{"formula": "Zr2ScAl3Zn3Au3", "sg": "I4/mmm, No. 139", "xc": "ML-DFT-r2SCAN", "modulus of elasticity in shear [GPa]": 54}
{"formula": "Ca2CeThAs4", "sg": "Imma, No. 74", "xc": "ML-r2SCAN+rVV10", "modulus of elasticity in shear [GPa]": 41.9}
{"formula": "SbTaNiP2", "sg": "I-4m2, No. 119", "xc": "ML-DFT-r2SCAN", "modulus of elasticity in shear [GPa]": 59}
{"formula": "Pt2CuGa", "sg": "I4/mmm", "xc": "ML-DFT-r2SCAN", "modulus of elasticity in shear [GPa]": 71}
{"formula": "LaYB3PbO9", "sg": "P2", "xc": "ML-DFT-r2SCAN", "modulus of elasticity in shear [GPa]": 39.2}
{"formula": "CaZn6Al", "sg": "P4/mmm, No. 123", "xc": "ML-DFT-r2SCAN", "modulus of elasticity in shear [GPa]": 28.2}
{"formula": "Y4CoIn", "sg": "C2/c", "xc": "ML-DFT-r2SCAN", "modulus of elasticity in shear [GPa]": 21.5}
{"formula": "Nb2Cr2C3", "sg": "C2/m, No. 12", "xc": "ML-DFT-PBEsol", "modulus of elasticity in shear [GPa]": 154}
{"formula": "Sn2TiTe4", "sg": "Pnma", "xc": "ML-DFT-r2SCAN", "modulus of elasticity in shear [GPa]": 12.0}
{"formula": "InTi2S4", "sg": "Fd-3m, No. 227", "xc": "ML-r2SCAN+rVV10", "modulus of elasticity in shear [GPa]": 24.6}
{"formula": "NdAgAs2", "sg": "Pnma, No. 62", "xc": "ML-DFT-r2SCAN", "modulus of elasticity in shear [GPa]": 44.4}
{"formula": "SrGaCu2Ag2GeB", "sg": "I4mm, No. 107", "xc": "ML-DFT-r2SCAN", "modulus of elasticity in shear [GPa]": 38.8}
{"formula": "Cu2Rh3", "sg": "Fdd2, No. 43", "xc": "ML-DFT-r2SCAN", "modulus of elasticity in shear [GPa]": 79}
{"formula": "Mn17BeO18", "sg": "P-3m1, No. 164", "xc": "ML-r2SCAN+U", "modulus of elasticity in shear [GPa]": 58}
{"formula": "HfNi7Sb42Os9", "sg": "Pn-3", "xc": "ML-DFT-r2SCAN", "modulus of elasticity in shear [GPa]": 63}
{"formula": "BiSb2Te3", "sg": "P-3m1, No. 164", "xc": "ML-r2SCAN+rVV10", "modulus of elasticity in shear [GPa]": 20.3}
{"formula": "Cu3CoO4", "sg": "P-43m, No. 215", "xc": "ML-DFT-r2SCAN", "modulus of elasticity in shear [GPa]": 33.7}
{"formula": "KTaZn2Co", "sg": "Fm-3, No. 202", "xc": "ML-DFT-r2SCAN", "modulus of elasticity in shear [GPa]": 24.3}
{"formula": "NbV3Ru4", "sg": "P4/mmm, No. 123", "xc": "ML-DFT-r2SCAN", "modulus of elasticity in shear [GPa]": 92}
{"formula": "LiCuHgSnTe4", "sg": "I-4, No. 82", "xc": "ML-DFT-r2SCAN", "modulus of elasticity in shear [GPa]": 15.0}
{"formula": "Th2N2Se", "sg": "I4/mmm, No. 139", "xc": "ML-DFT-r2SCAN", "modulus of elasticity in shear [GPa]": 46.9}
{"formula": "Sr(OH)Br (strontium hydroxide bromide)", "sg": "Pnma, No. 62", "xc": "ML-r2SCAN+rVV10", "modulus of elasticity in shear [GPa]": 14.1}
{"formula": "HfTa3Co2", "sg": "I4/m, No. 87", "xc": "ML-DFT-r2SCAN", "modulus of elasticity in shear [GPa]": 60}
{"formula": "VCo2Zn", "sg": "P4/mmm, No. 123", "xc": "ML-DFT-r2SCAN", "modulus of elasticity in shear [GPa]": 92}